Calculated results with some random noise added

zinc-blende GaAs, Te_As substitution paired with substitutional Zn on the Ga sublattice by approximate HSE06 → binding energy (positive if they attract) (between neutral defects) 1.23 eV
HfZrO4 in Pc, nearest-neighbor pair of Sc on the Hf site and Mg at a Hf site, an ordered alloy by approximate HSE06 (remark: the host may rearrange around Mg_Hf–Sc_Hf(0); the host may rearrange around Mg_Hf(+1); a lower state of Mg_Hf(+1) may be missing) → pair binding energy at total charge 0 1.95 eV
α-Al2O3 in R-3c, nearest-neighbor pair of gallium substituting for aluminum and carbon at an aluminum site by approximate HSE06 → fixed-charge binding energy (q = +3) 0.39 eV
wurtzite AlN in P63mc, Ti_Al substitution beside germanium in place of one aluminum atom by approximate HSE06 → pair binding energy at total charge -2 0.22 eV
beta-Ga2O3 in C2/m, first-neighbour pair formed by N substituting for O and Cl substituting for O by approximate HSE06 (remark: Cl_O–N_O(+4) may not be converged) → position of the +4/+2 level above the VBM 0.23 eV
wurtzite GaN, first-neighbour pair formed by a single As atom replacing N and substitutional Fe on the Ga site by approximate HSE06 → 0/-1 thermodynamic level (from VBM) 2.72 eV
germanium, complex of a V_Ge vacancy and interstitial Li by approximate HSE06 (remark: the atom fills the vacancy) → binding energy associated with v_Ge(-2) + Li_i(+1) → v_Ge–Li_i(-1) 1.37 eV
C in Fd-3m, complex of Si substituting for C and a C_i interstitial by approximate HSE06 → ε(0/-2) referenced to the valence band edge 3.93 eV
diamond cubic Si in Fd-3m, Sn-on-Si substitution and the Si vacancy on neighbouring sites by approximate HSE06 → 0/-1 thermodynamic level (from VBM) 0.48 eV
rock-salt MgO, fluorine in place of one oxygen atom next to a vacancy on the oxygen site by approximate HSE06 → binding energy at E_F = mid-gap -0.39 eV
alpha-quartz SiO2 in P3221, F_i interstitial beside a P_Si substitution by approximate HSE06 (remark: P_Si–F_i(0) is lower with its parts further apart) → transition level above valence band (+1/0) 0.22 eV
InGaZnO4 in P2/m, Hf on In's site next to Li on Zn's site, an ordered alloy by approximate HSE06 → Fermi-level-dependent binding energy at the valence band's top -0.39 eV